Machine-learning estimates, not calculations

1. monoclinic HfO2, single K interstitial next to a single N atom replacing O: ML-predicted HSE06 (remark: shallow levels aren't counted) ε(+2/0) referenced to the valence band edge 1.51 eV
2. Al2O3 (R-3c), P migration by the interstitial mechanism, corundum, charge +3: surrogate r2SCAN kinetic barrier to long-range diffusion 2.78 eV
3. germanium, gallium atom occupying a germanium site next to substitutional selenium on the germanium sublattice: surrogate HSE06 fixed-charge binding energy (q = +1) 0.94 eV
4. cubic BN, Si_B-Sn_B pair: estimated HSE06 (remark: shallow levels aren't counted) +2/0 thermodynamic level (from VBM) 4.3 eV